Estimates, from a fitted model

For each compound: ML-estimated thermal conductivity [W/(m K)]; ML-estimated highest zone-centre phonon frequency [THz]
Cd0.4Sr0.6F2 2.19 11
CuHfO3 4.06 22
Ba0.8Sr0.2Cl2 1.11 6.0
WFeP 9.6 14
PrB5.5178O0.3522 45.9 37
Zn9GaSb7 2.32 6.2
CdScBrO2 3.37 18
SrS3 1.80 14
CsNa2I3 0.67 4.1
ZrTl2TeO6 2.34 23
Na5O5Ta 2.30 22
Al0.2Ga0.8Cu0.45Ag0.5Te2 1.43 8.8
Ba3Ga2F12 2.21 17
K0.85Bi1.15O3 2.20 18
BaNi(CO3)2 2.73 45
MnSn10Ge3Te15 0.93 3.8
Y5Si2.1Sb0.9 1.62 8.9
AlHgAsSe 1.72 11
Y3Mn0.4SiNi0.1S7 1.45 16
Ag2SiS3 0.274 17
Zr0.44Y0.56O1.926 2.49 23
EuNi2Se2 7.7 6.8
Zr0.8Ti0.2CoSb 11.6 8.1
YbPr2Bi2 1.88 4.5
CaLaAgSe3 1.07 5.9
Ba1.89La0.001F1.11 5.7 5.2
RhSb2Se4 1.23 7.2
Yb2Ir0.4Te4.6O13 1.92 25
CsH2I3 0.70 41
Sr2SiS4 1.25 16
lanthanum sesquichloride 3.14 7.7
LiAgTe 0.92 7.2